| crystal | space group | system | functional | result |
|---|---|---|---|---|
| Ga9La2Sr | P-31m, trigonal | - | ML-r2SCAN | Debye temperature 273 K |
| C2H8NCl | P21/m, monoclinic | - | ML-r2SCAN+rVV10 shifted to the HSE06 gap | νd 59.1 |
| ReBiCaO6 | P21, monoclinic | for T = 300 K | ML-r2SCAN | lattice thermal conductivity at a grain size of 100 nm 1.03 W m⁻¹ K⁻¹ |
| Bi8Ag7InPu2S21 | Pnna, orthorhombic | - | ML-r2SCAN + SOC | electronic band gap at the r2SCAN+SOC level 0.36 eV |
| SiH4LiN3 | P-3, trigonal | - | ML-r2SCAN+rVV10 | mass-specific isochoric heat capacity at 298 K 1.33 J g⁻¹ K⁻¹ |
| C10H24F4CuN4O2 | P-1 | - | ML-r2SCAN+rVV10 | density-of-states mass md* for holes 12.1 m_0 |
| Zr3Pt3Sb4 | I-43d | - | ML-r2SCAN | ZPE 24.0 meV atom⁻¹ |
| Gd2SrO4 | Fd-3m, cubic | (111) slab, from the bulk band edges | ML-HSE06 | CBM depth below vacuum -1.40 eV |